Values estimated by a neural network for known or invented materials (not first-principles results):

crystal, symmetry, functional, plasma frequency [eV]
Au5HfSc4, P4/mmm, ML-r2SCAN, 5.00
Hf6Fe5Cu, Immm, ML-r2SCAN, 3.66
AgRu2Ti3, P4/mmm, ML-r2SCAN, 3.44
V3Ga14Ge5, P4mm, ML-r2SCAN, 2.45
CoEr2Si2, C2/m, ML-r2SCAN, 2.04
Au3Sc2Y, P4/mmm, ML-r2SCAN, 5.17
Cu5AuGa8, I-4, ML-r2SCAN, 5.05
CuNi3Si6, P6/mmm, ML-r2SCAN, 5.37
PdIrMn, Cmcm, ML-r2SCAN, 3.47
AlAs2S11Sc7Ti4, C2/m, ML-r2SCAN, 2.20
Al2Co2La, I4/mmm, ML-r2SCAN, 2.90
TmNi4In, F-43m, ML-r2SCAN, 3.36